Surrogate-model predictions

4H-SiC, complex formed by Ti replacing Si and Mo replacing C (Ti$_{\mathrm{Si}}$–Mo$_{\mathrm{C}}$)
functional: ML-HSE06
association energy (Fermi level at the conduction band minimum, energy released on pairing): 1.15 eV

monoclinic HfO$_{2}$, complex formed by a Cu interstitial and Mo replacing Hf (Cu$_{\mathrm{i}}$–Mo$_{\mathrm{Hf}}$)
functional: ML-predicted HSE06
remark: shallow levels aren't counted
trap level E$_{t}$ − E$_{v}$ (-2/-3): 5.58 eV